{"formula": "In2AlAsP2", "sg": "P21", "xc": "ML-r2SCAN and r2SCAN+rVV10", "static k value": 12}
{"formula": "Cu8In7Mn8Sb14", "sg": "P2/m, monoclinic", "xc": "ML-r2SCAN+rVV10", "formation energy per atom [eV atom⁻¹]": -0.1}
{"formula": "SnNi4Ba2Ge2", "sg": "P1, triclinic", "xc": "ML-DFT (r2SCAN)", "orientation-averaged linear expansion coefficient α(300 K) [×10⁻⁶ K⁻¹]": 13}
{"formula": "Ge", "sg": "P6_3/mmc, hexagonal", "case": "dilute limit of Mo doping", "xc": "ML-DFT (r2SCAN)", "solution energy relative to the elemental solute [eV]": 2.0}
{"formula": "BaTe3", "sg": "P-421m", "case": "I on Te's site", "xc": "ML-DD-RSH-CAM", "remark": "further charges may be stable", "(+/0) thermodynamic transition level above the valence band edge [eV]": 1.0}
{"formula": "TaSi2(10-10) [P6_422] on KPrO2(10-14) [R-3m]", "xc": "ML-r2SCAN+rVV10", "remark": "this method failed a lab check", "ideal work of separation (W_sep) [J/m^2]": 1.6}
{"formula": "junction between β-In2O3 and β-Ga1.5Al0.5O3, pseudomorphic on β-Ga2O3(001)", "xc": "an ML model of a dielectric-dependent hybrid+SOC", "remark": "this method failed a lab check", "valence band offset of β-In2O3 with respect to β-Al0.5Ga1.5O3 [eV]": 0.4}
{"formula": "ZnSiN2(010) [Pna2_1]/Ag2O3(010) [Fdd2] heterostructure, coincidence cell 2", "xc": "ML-r2SCAN+rVV10 with HSE06 band edges", "valence band offset of ZnSiN2 with respect to Ag2O3 [eV]": 0.2}
{"formula": "Al4Ga7Zn", "sg": "Pm, monoclinic", "case": "(101) surface plane", "xc": "ML-DFT (r2SCAN)", "work function Φ [eV]": 4.1}
{"formula": "Hg2CdTe2S", "sg": "Cmc21", "case": "interstitial Zn", "xc": "an ML model of the study of a defect (r2SCAN+rVV10, against HSE06's band edges)", "remark": "further charges may be stable", "formation energy of the defect with the Fermi level at mid-gap, under growth conditions that favour it [eV]": 0.9}
{"formula": "NiZnTl3Li3O8", "sg": "P-1, triclinic", "xc": "ML-r2SCAN+U", "predicted energy band gap [eV]": 0.6}
{"formula": "Mo(110) on TeO2(100) (paratellurite structure)", "xc": "ML-r2SCAN+rVV10 with HSE06 band edges", "electron injection barrier [eV]": 2.0}
{"formula": "Pb2Hg3Cr3Ca4O18", "sg": "P2_1/c, monoclinic", "xc": "ML-r2SCAN+rVV10", "effective mass of a hole (m*h) [mₑ]": 5}
{"formula": "ThOTe(001) [P4/nmm] on InGaP2(100) [P-4m2] [zincblende (110)]", "xc": "ML-r2SCAN+rVV10", "remark": "this method failed a lab check", "ideal work of separation (W_sep) [J/m^2]": 0.3}
{"formula": "Zn5Cu4Sr2", "sg": "Fmmm, orthorhombic", "case": "(001) surface plane", "xc": "ML-DFT (r2SCAN)", "work function Φ [eV]": 3.2}
{"formula": "InYbBaO4", "sg": "P2_1/c, monoclinic", "xc": "ML-DFT (r2SCAN)", "static k value": 19}
{"formula": "Bi4Ni4Zr2Hf", "sg": "I-42m, tetragonal", "xc": "ML-DFT (r2SCAN)", "ε∞": 21}
{"formula": "a-SiO2–Sc2O3 (87 mol% SiO2, 13 mol% Sc2O3)", "xc": "an ML model of a learned potential", "specific mass [g cm⁻³]": 2.4}
{"formula": "GaIn3Mg9", "sg": "Pm, monoclinic", "xc": "ML-DFT (r2SCAN)", "plasma frequency [eV]": 5.9}
{"formula": "Cs3Rh2O4", "sg": "Cmcm", "case": "(132) surface", "xc": "ML-RPBE", "energy of adsorption of OOH (GGA-RPBE) [eV]": 3.1}
{"formula": "PdSrO3", "sg": "R-3, rhombohedral", "case": "(0001) surface plane", "xc": "ML-r2SCAN+rVV10", "ionisation energy [eV]": 3.2}
{"formula": "fcc Pt", "case": "dilute limit of Cu doping", "xc": "ML-DFT (r2SCAN)", "solution energy relative to the elemental solute [eV]": -0.4}
{"formula": "Hf3Sr2BaGe6O21", "sg": "P1, triclinic", "xc": "ML-DFT (r2SCAN)", "formation energy per atom [eV atom⁻¹]": -2.7}
{"formula": "ZrZn4Lu2O4S5", "sg": "I4_1/a, tetragonal", "case": "(110) surface plane", "xc": "ML-DFT (r2SCAN)", "surface formation energy [J/m^2]": 0.8}